Surrogate-model predictions

compound, space group, case, method, hopping barrier for long-range diffusion [eV]
SiC, F-43m, "Mg hopping via vacancies, 3C, on C's site, paired with a vacancy of C, charge -1", ML-HSE06, 5.08